Surrogate-model predictions

When the V(O)-Na(i) associate in α-quartz silicon(IV) oxide is calculated with ML-predicted DFT-HSE06 (remark: shallow levels aren't counted), the acceptor ionization energy (−1/0) is 6.55 eV. When the Ga(P)-O(i) associate in indium monophosphide is calculated with ML-estimated DFT-HSE06 (remark: shallow levels aren't counted), the (−2/−1) charge transition level above the VBM is 1.28 eV. We ran surrogate DFT-HSE06 on interstitial C next to interstitial Cu in zinc-blende SiGe (F-43m) (an ordered alloy) (remark: shallow levels aren't counted) and found that its acceptor ionization energy (−1/0) is 0.61 eV. When the Fe(Hf)-Cr(i) associate in hafnium zirconate (Pc) (ordered alloy phase) is calculated with ML-estimated DFT-HSE06 (remark: shallow levels aren't counted), the (+1/+2) charge transition level above the VBM is 2.16 eV. When the Mo(Hf)-S(O) associate in baddeleyite-type hafnium(IV) oxide is calculated with surrogate DFT-HSE06 (remark: shallow levels aren't counted), the (+2/+4) charge transition level above the VBM is 1.43 eV. When the Sc(Cd)-H(i) associate in cadmium(II) telluride is calculated with ML-estimated DFT-HSE06 (remark: shallow levels aren't counted), the (0/+2) charge transition level above the VBM is 0.9 eV. When the Al(Si)-Cu(i) associate in hafnon (hafnium(IV) silicate) is calculated with ML-predicted DFT-HSE06 (remark: shallow levels aren't counted), the (−2/0) charge transition level above the VBM is 6.19 eV. When the F(Si)-O(Si) associate in 4H-carborundum is calculated with surrogate DFT-HSE06 (remark: shallow levels aren't counted), the (−2/−1) charge transition level above the VBM is 2.98 eV. When interstitial Li next to interstitial vanadium (V, which isn't a vacancy) in wurtzite GaN (P63mc) is calculated with ML-estimated DFT-HSE06 (remark: shallow levels aren't counted), the (+1/+2) charge transition level above the VBM is 2.41 eV. When the Ag(Ga)-Ti(Ga) associate in gallium monophosphide is calculated with surrogate DFT-HSE06 (remark: shallow levels aren't counted), the (−2/−1) charge transition level above the VBM is 1.68 eV. We ran surrogate DFT-HSE06 on the Al(Ti)-Si(O) associate in rutile titanium(IV) oxide (P42/mnm) (remark: shallow levels aren't counted) and found that its (+1/+3) charge transition level above the VBM is 2.66 eV. We ran ML-predicted DFT-HSE06 on the Si(Ge)-Cl(i) associate in germanium (remark: shallow levels aren't counted) and found that its (0/+1) charge transition level above the VBM is 0.7 eV. We ran ML-estimated DFT-HSE06 on Na on Ga's site next to Y on Ga's site in β-Ga2O3 (C2/m) (remark: shallow levels aren't counted) and found that its acceptor ionization energy (−1/0) is 1.29 eV. When the Be(Si)-Ge(Si) associate in disilicon dinitride oxide (Cmc21) is calculated with ML-DFT-HSE06 (remark: shallow levels aren't counted), the (−2/−1) charge transition level above the VBM is 1.8 eV. When Ag on In's site next to Ti on In's site in bixbyite In2O3 (Ia-3) is calculated with estimated DFT-HSE06 (remark: shallow levels aren't counted), the acceptor ionization energy (−1/0) is 1.12 eV. We ran ML-estimated DFT-HSE06 on the As(La)-O(i) associate in hexagonal lanthanum sesquioxide (P-3m1) (remark: shallow levels aren't counted) and found that its (0/+2) charge transition level above the VBM is 1.59 eV. We ran ML-DFT-HSE06 on the Cu(Ga)-F(i) associate in gallium monoarsenide (remark: shallow levels aren't counted) and found that its (−2/−1) charge transition level above the VBM is 0.78 eV. We ran estimated DFT-HSE06 on the N(O)-S(O) associate in rhombohedral lanthanum aluminium oxide (R-3c) (remark: shallow levels aren't counted) and found that its (+3/+5) charge transition level above the VBM is 0.98 eV. We ran estimated DFT-HSE06 on the In(Al)-Li(i) associate in aluminium nitride (remark: shallow levels aren't counted) and found that its (−1/+1) charge transition level above the VBM is 5.16 eV. When Si on Al's site next to Si on Al's site in alpha-Al2O3 (R-3c) is calculated with estimated DFT-HSE06 (remark: shallow levels aren't counted), the (−2/0) charge transition level above the VBM is 6.9 eV. When the Li(Zn)-Cr(i) associate in zinc monoxide is calculated with estimated DFT-HSE06 (remark: shallow levels aren't counted), the (+1/+2) charge transition level above the VBM is 1.17 eV. We ran ML-DFT-HSE06 on Ga on S's site next to N on S's site in 2H-WS2 (P63/mmc) (remark: shallow levels aren't counted) and found that its (0/+1) charge transition level above the VBM is 0.07 eV. We ran ML-estimated DFT-HSE06 on Cl on O's site next to Hf on Zr's site in monoclinic ZrO2 (P21/c) (remark: shallow levels aren't counted) and found that its acceptor ionization energy (−1/0) is 5.03 eV. We ran estimated DFT-HSE06 on Ag on Si's site next to interstitial C in diamond cubic Si (Fd-3m) (remark: shallow levels aren't counted) and found that its (−2/−1) charge transition level above the VBM is 1.14 eV. We ran estimated DFT-HSE06 on the Sn(Si)-Ti(Si) associate in β-trisilicon tetranitride (P63/m) (remark: shallow levels aren't counted) and found that its acceptor ionization energy (−1/0) is 3.57 eV. We ran surrogate DFT-HSE06 on sodium replacing indium next to vanadium in an interstitial position in indium gallium zinc oxide (P2/m) (ordered alloy phase) (remark: shallow levels aren't counted) and found that its (0/+1) charge transition level above the VBM is 2.67 eV. We ran surrogate DFT-HSE06 on the Mg(B)-Cu(i) associate in c-boron nitride (remark: shallow levels aren't counted) and found that its (0/+1) charge transition level above the VBM is 2.06 eV. When the C(S)-Zn(Mo) associate in molybdenite (moly disulfide) (P63/mmc) is calculated with surrogate DFT-HSE06 (remark: shallow levels aren't counted), the (−3/−2) charge transition level above the VBM is 1.32 eV. When the Sn(O)-Ni(i) associate in rutile tin(IV) oxide (P42/mnm) is calculated with ML-predicted DFT-HSE06 (remark: shallow levels aren't counted), the (+4/+6) charge transition level above the VBM is 0.81 eV. When the Ta(B)-C(i) associate in cubic boron monoarsenide is calculated with estimated DFT-HSE06 (remark: shallow levels aren't counted), the (0/+1) charge transition level above the VBM is 1.12 eV. We ran ML-predicted DFT-HSE06 on the F(Se)-Nb(W) associate in 2H-tungsten(IV) selenide (P63/mmc) (remark: shallow levels aren't counted) and found that its acceptor ionization energy (−1/0) is 1.33 eV. When C on O's site next to Ti on Mg's site in MgO (Fm-3m) is calculated with ML-estimated DFT-HSE06 (remark: shallow levels aren't counted), the (+1/+2) charge transition level above the VBM is 2.08 eV.